Machine-learning estimates, not calculations

- gallium nitride, interstitial Ta diffusion, q=+5: ML-estimated r²SCAN migration barrier 1.83 eV
- zinc telluride, interstitial Re diffusion, q=+2: estimated HSE migration barrier 1.21 eV
- anatase titanium dioxide (I4₁/amd, tetragonal), interstitial Re diffusion, q=+3: ML-estimated r²SCAN migration barrier 1.7 eV
- gallium antimonide, vacancy-assisted diffusion of substitutional Si on Ga sites, q=0: ML-r²SCAN migration barrier 1.66 eV
- fluorite-type calcium fluoride (Fm3̄m, cubic), interstitial La diffusion, q=+3: surrogate HSE migration barrier 3 eV
- ZnSe (F-43m), Be migration by the vacancy mechanism, zinc-blende, on Zn's site, paired with a vacancy of Zn, charge -2: estimated HSE migration barrier 1.49 eV
- cadmium telluride, vacancy-assisted diffusion of substitutional Mo on Cd sites, q=-1: ML-HSE migration barrier 1.54 eV
- 4H-silicon carbide (P6₃mc, hexagonal), vacancy-assisted diffusion of substitutional N on C sites, q=-3: ML-predicted HSE migration barrier 3.94 eV
- silicon, interstitial Pt diffusion, q=+1: ML-r²SCAN migration barrier 0.3 eV
- HfO2 (P21/c), vanadium migration by the interstitial mechanism, monoclinic, charge 0: ML-predicted r²SCAN migration barrier 2.58 eV
- fluorite-type nickel disilicide (Fm3̄m, cubic), vacancy-assisted diffusion of substitutional I on Ni sites: estimated r²SCAN migration barrier 3.06 eV
- MoS2 (P63/mmc), Ta migration by the interstitial mechanism, bulk 2H, charge 0: estimated HSE migration barrier 1.61 eV
- germanium, interstitial Ni diffusion, q=+2: ML-estimated r²SCAN migration barrier 0.48 eV
- bixbyite yttrium oxide (Ia3̄, cubic), interstitial S diffusion, q=+2: ML-r²SCAN migration barrier 1.58 eV
- Al2O3 (R-3c), P migration by the interstitial mechanism, corundum, charge +3: surrogate r²SCAN migration barrier 2.85 eV
- Sc2O3 (Ia-3), Sb migration by the vacancy mechanism, bixbyite, on Sc's site, paired with a vacancy of Sc, charge -1: surrogate HSE migration barrier 2.93 eV
- zircon-type hafnium silicate (I4₁/amd, tetragonal), vacancy-assisted diffusion of substitutional Br on O sites, q=+1: surrogate r²SCAN migration barrier 4.33 eV
- InGaZnO4 (P2/m), Ta migration by the interstitial mechanism, ordered crystalline, charge +4: estimated r²SCAN migration barrier 1.45 eV
- silver, vacancy-assisted diffusion of substitutional Sc on Ag sites: ML-predicted r²SCAN migration barrier 0.67 eV
- TaC (Fm-3m), Br migration by the vacancy mechanism, rock-salt, on C's site, paired with a vacancy of C: surrogate r²SCAN migration barrier 3.66 eV
- rhombohedral lanthanum aluminate (R3̄c, rhombohedral), interstitial Sb diffusion, q=+3: ML-predicted r²SCAN migration barrier 1.67 eV
- rhombohedral yttrium oxyfluoride (R3̄m, rhombohedral), interstitial Fe diffusion, q=0: ML-estimated r²SCAN migration barrier 1.64 eV
- monoclinic zirconia (P2₁/c, monoclinic), vacancy-assisted diffusion of substitutional Ag on Zr sites, q=-6: ML-HSE migration barrier 2.32 eV
- hexagonal lanthanum oxide (P3̄m1, trigonal), vacancy-assisted diffusion of substitutional As on O sites, q=-1: ML-predicted r²SCAN migration barrier 2.81 eV